1. La0.5Bi0.5ScO3/Sr0.5Pb0.5TiO3 on SrTiO3(001): an ML model of a dielectric-dependent hybrid+SOC (remark: this method failed a lab check) CBO (Sr₀.₅Pb₀.₅TiO₃ − La₀.₅Bi₀.₅ScO₃) -1.1 eV
2. β-(Al₀.₃₇₅Ga₀.₆₂₅)₂O₃–β-Al₀.₂₅In₀.₅Ga₁.₂₅O₃ heterointerface (substrate: β-Al₀.₂₅In₀.₂₅Ga₁.₅O₃(−201)): an ML model of a dielectric-dependent hybrid+SOC (remark: this method failed a lab check) CBO (β-Al₀.₂₅In₀.₅Ga₁.₂₅O₃ − β-Al₀.₇₅Ga₁.₂₅O₃) -0.5 eV
3. Y₀.₅Bi₀.₅InO₃–LaLuO₃ heterointerface (substrate: PbZrO₃(001)): an ML model of a dielectric-dependent hybrid+SOC (remark: this method failed a lab check) CBO (LaLuO₃ − Y₀.₅Bi₀.₅InO₃) 2.1 eV
4. SrHf₀.₅Ti₀.₅O₃–LaScO₃ heterointerface (substrate: SrSnO₃(001)): an ML model of a dielectric-dependent hybrid+SOC (remark: this method failed a lab check) CBO (LaScO₃ − SrHf₀.₅Ti₀.₅O₃) 1.6 eV
5. Sr₀.₅Ca₀.₅Zr₀.₂₅Ti₀.₇₅O₃–K₀.₅Ag₀.₅TaO₃ heterointerface (substrate: SrTiO₃(001)): an ML model of a dielectric-dependent hybrid+SOC (remark: this method failed a lab check) CBO (K₀.₅Ag₀.₅TaO₃ − Sr₀.₅Ca₀.₅Zr₀.₂₅Ti₀.₇₅O₃) -0.1 eV
6. BaZr₀.₇₅Ti₀.₂₅O₃–KTa₀.₅Nb₀.₅O₃ heterointerface (substrate: SrTiO₃(001)): an ML model of a dielectric-dependent hybrid+SOC (remark: this method failed a lab check) CBO (KTa₀.₅Nb₀.₅O₃ − BaZr₀.₇₅Ti₀.₂₅O₃) -1.0 eV
7. PbTi₀.₂₅Ge₀.₇₅O₃–NaNbO₃ heterointerface (substrate: LSAT(001)): an ML model of a dielectric-dependent hybrid+SOC (remark: this method failed a lab check) CBO (NaNbO₃ − PbTi₀.₂₅Ge₀.₇₅O₃) -0.3 eV
8. SrHf₀.₅Ti₀.₅O₃–K₀.₅Na₀.₅NbO₃ heterointerface (substrate: BaSnO₃(001)): an ML model of a dielectric-dependent hybrid+SOC (remark: this method failed a lab check) CBO (K₀.₅Na₀.₅NbO₃ − SrHf₀.₅Ti₀.₅O₃) -1.4 eV
9. PbTiO₃–LaScO₃ heterointerface (substrate: GdScO₃(001)): an ML model of a dielectric-dependent hybrid+SOC (remark: this method failed a lab check) CBO (LaScO₃ − PbTiO₃) 2.8 eV
10. β-(Al₀.₃₇₅Ga₀.₆₂₅)₂O₃–β-AlIn₀.₅Ga₀.₅O₃ heterointerface (substrate: β-Al₀.₅In₀.₂₅Ga₁.₂₅O₃(001)): an ML model of a dielectric-dependent hybrid+SOC (remark: this method failed a lab check) CBO (β-AlIn₀.₅Ga₀.₅O₃ − β-Al₀.₇₅Ga₁.₂₅O₃) -0.4 eV
11. SrZr₀.₇₅Sn₀.₂₅O₃–LaGa₀.₅Sc₀.₅O₃ heterointerface (substrate: LaScO₃(001)): an ML model of a dielectric-dependent hybrid+SOC (remark: this method failed a lab check) CBO (LaGa₀.₅Sc₀.₅O₃ − SrZr₀.₇₅Sn₀.₂₅O₃) 0.7 eV
12. KTaO₃–Ba₀.₅Sr₀.₅TiO₃ heterointerface (substrate: SrTiO₃(001)): an ML model of a dielectric-dependent hybrid+SOC (remark: this method failed a lab check) CBO (Ba₀.₅Sr₀.₅TiO₃ − KTaO₃) 0.0 eV
13. KNb₀.₅Sb₀.₅O₃–CaSnO₃ heterointerface (substrate: Ba₀.₅Pb₀.₅TiO₃(001)): an ML model of a dielectric-dependent hybrid+SOC (remark: this method failed a lab check) CBO (CaSnO₃ − KNb₀.₅Sb₀.₅O₃) -0.1 eV
14. Ba₀.₅Pb₀.₅HfO₃–KNbO₃ heterointerface (substrate: BaHf₀.₂₅Ti₀.₇₅O₃(001)): an ML model of a dielectric-dependent hybrid+SOC (remark: this method failed a lab check) CBO (KNbO₃ − Ba₀.₅Pb₀.₅HfO₃) -1.7 eV
15. Ba₀.₅Sr₀.₅Zr₀.₅Ti₀.₅O₃–KNbO₃ heterointerface (substrate: BaSnO₃(001)): an ML model of a dielectric-dependent hybrid+SOC (remark: this method failed a lab check) CBO (KNbO₃ − Ba₀.₅Sr₀.₅Zr₀.₅Ti₀.₅O₃) -1.2 eV
16. SrSnO₃–LaAl₀.₂₅Sc₀.₇₅O₃ heterointerface (substrate: SrTiO₃(001)): an ML model of a dielectric-dependent hybrid+SOC (remark: this method failed a lab check) CBO (LaAl₀.₂₅Sc₀.₇₅O₃ − SrSnO₃) 2.4 eV